- In3 Zn5 [#12]: ML-r2SCAN elastic tensor component C11 83 GPa